Task: estimate the ML-r2SCAN with HSE06 band edges result for Ge (001) contacted by ZrB₁₂ (remark: this method failed a lab check).
Answer: electron barrier 0.50 eV

Q: What does ML-r²SCAN give for SiO₂/HfO₂ (amorphous, oxide dipole layer with Sc/Rb = 75/25) (remark: a learned potential made the glass; this method failed a lab check; the HfO2 is largely crystalline)?
A: The threshold shift is -0.677 V.

Task: estimate the ML-r2SCAN+rVV10 result for ε-GaSe (0001) on top of orthorhombic Sr₂PdO₃ (001) (remark: this method failed a lab check).
Answer: work of separation 0.37 J/m²

Q: What does ML-HSE06 + SOC give for AlAsP (P fraction 0.1875)/GaAsP (P fraction 0.0625), pseudomorphic on GaP(001) (remark: this method failed a lab check)?
A: The electron barrier from the first layer into the second is 0.48 eV.

Q: What does ML-r2SCAN+rVV10 give for Sr2MgH6 (P-3m1)?
A: The bulk modulus is 47.0 GPa.

Q: What does ML-r2SCAN+rVV10 give for an Os (0001)/BaF₂ (111) stack (remark: this method failed a lab check)?
A: The work of separation is 0.59 J/m².

Task: estimate the ML-r2SCAN+rVV10 with HSE06 band edges result for orthorhombic Zr₃N₄ (100) on top of orthorhombic MoO₃ (100).
Answer: valence offset (film less substrate) 2.62 eV

Task: estimate the ML-r²SCAN result for In₄RuSc₃ (P4/mmm).
Answer: plasma frequency 3.67 eV

Q: What does ML-r²SCAN give for glassy Lu₀.₅₆Mg₀.₄₄O₁.₀₅N₀.₁₆ (remark: a learned potential made the glass)?
A: The static dielectric constant is 14.5.

Q: What does ML-r²SCAN give for Dy₃Tm₃Ag₆As₈ (P2₁) (remark: 4f levels left out)?
A: The estimated band gap is 0.34 eV.

Task: estimate the ML-r2SCAN+rVV10 result for hexagonal WS₂ (0001) on top of β-Ba₂TiO₄ (101̄) (remark: this method failed a lab check).
Answer: work of separation 0.34 J/m²

Q: What does ML-r2SCAN+rVV10 give for the HfN (100)/ML PbI₂ contact?
A: The unrelaxed work of separation is 1.74 J/m².